Calculated results with some random noise added

1. SiC (F-43m), Cu(i) with charge +1, 3C: approximate r2SCAN migration enthalpy (in all three dimensions) 1.95 eV
2. GaP (F-43m), Si_i in charge state +2, zinc-blende: approximate r2SCAN rate-limiting migration barrier (in all three dimensions) 1.02 eV